# Output of a DFT surrogate (not simulated directly)

- monolayer ZrS2 on VSe2: ML-r2SCAN+rVV10 with HSE06 band edges (remark: this method failed a lab check) electron barrier 0.3 eV
- single-layer GaS contacted by Ir(100): ML-r2SCAN+rVV10 with HSE06 band edges (remark: this method failed a lab check) electron barrier 1.0 eV